Estimates, from a fitted model

# ML-estimated volume per atom [Å³]; ML-estimated room-temperature thermal conductivity [W/(m K)]
Sn6PtHo2: 24, 12.5
AlLiS2: 19.7, 10.4
Al3RhCl12: 26, 1.23
AlKC16Cl12O4F24 [P2_1]: 16.6, 1.34
Cu3MgTi4O12 [Im-3]: 9.8, 3.35
SrSi4Ag9 [I4/mcm]: 17.7, 20.9
CaFe4Si3B: 12.9, 4.98
K10CrC2N2Se4: 28, 1.09
Y3Ge2S8Cl: 23, 1.29
CuH2Pb2I2NO2: 19.9, 0.84
Pb3BiTl12SI19: 39, 0.241
ClBO5C6N3 [P-1]: 14.7, 3.11
LiNdSe2: 24, 1.91
CeSbGa: 27, 2.03
RbCa10P7O28: 12.6, 2.17
RhPbNb: 19.9, 5.7
Ba2YAlO5 [Ima2]: 16.2, 1.90
Ir2AlMn5Cl11: 22, 1.03
TaI2Se2: 30, 1.38
KAsH2O2: 15.4, 1.42
Zn5Gd4Si6 [Cmc2_1]: 18.8, 15.5
Tb3Os4Ga12 [P6_3/mmc]: 17.0, 10.7
Cs2C5Se2Br8O5F6: 23, 0.66
BaSb [Cmcm]: 41, 1.40